Estimates for ideal, clean interfaces

{"compound": "P4/mmm MnIr(112) on Fm-3m Cu(110)", "method": "estimated r2SCAN+rVV10", "work of separation [J/m²]": 3.53}
{"compound": "orthorhombic CuSe2(010) on top of cubic NaBr(110)", "method": "estimated r2SCAN+rVV10", "remark": "this method failed a lab check: work of separation", "work of separation [J/m²]": 0.23}
{"compound": "rhombohedral PdCoO2(01-12) on top of rhombohedral YOF(0001)", "method": "estimated r2SCAN+rVV10", "remark": "this method failed a lab check: work of separation", "work of separation [J/m²]": 0.6}
{"compound": "Fm-3m Ca(111) on I41md TaP(101)", "method": "estimated r2SCAN+rVV10", "work of separation [J/m²]": 2.89}
{"compound": "Im-3m V(110) on P6/mmm MgB2(10-11)", "method": "estimated r2SCAN+rVV10", "work of separation [J/m²]": 4.36}
{"compound": "tetragonal SrZnF4(001) on top of monoclinic MgWO4(010)", "method": "estimated r2SCAN+rVV10", "work of separation [J/m²]": 0.84}
{"compound": "Fd-3m CoCr2O4(100) on I4/mcm SrS2(112)", "method": "estimated r2SCAN+rVV10", "work of separation [J/m²]": 1.7}
{"compound": "P4/mmm CuAu(110) on Pm-3m FeNi3(111)", "method": "estimated r2SCAN+rVV10", "work of separation [J/m²]": 3.52}
{"compound": "Mg(0001) on Sn-ended Ti2SnC(0001) (211 MAX structure)", "method": "estimated r2SCAN+rVV10", "remark": "this method has passed no lab check, and failed one on pairs that react", "work of separation [J/m²]": 1.6}
{"compound": "I41md NbAs(001) on I4/m Nb5Se4(110)", "method": "estimated r2SCAN+rVV10", "work of separation [J/m²]": 2.9}
{"compound": "cubic PrCd(110) on top of orthorhombic AlInN2(110) [wurtzite (10-10)]", "method": "estimated r2SCAN+rVV10", "remark": "this method failed a lab check: work of separation", "work of separation [J/m²]": 2.44}
{"compound": "orthorhombic Ca3SiO(001) on top of cubic SiC2N4(110)", "method": "estimated r2SCAN+rVV10", "work of separation [J/m²]": 1.26}